IrO2(100) (P4_2/mnm) contact on LaSb5O12(10-11) (R-3m)
functional: ML-r²SCAN+rVV10 with HSE06 band edges
remark: this method failed a lab check
barrier height Φ_Bn: 2.3 eV

P6/mmm LaGa2(0001) on P-1 In4Sn3O12(001)
functional: ML-r²SCAN+rVV10 with HSE06 band edges
remark: this method failed a lab check
barrier height Φ_Bn: -0.9 eV

SrS(100) (Fm-3m) on a SnO2(110) (P4_2/mnm) substrate
functional: ML-r²SCAN+rVV10
remark: this method failed a lab check
work of separation W_sep: 0.8 J m-2

Rb4SrSbP7Rh4Au2 (space group No. 15)
functional: ML-r²SCAN+rVV10
ΔE_f: -0.7 eV atom⁻¹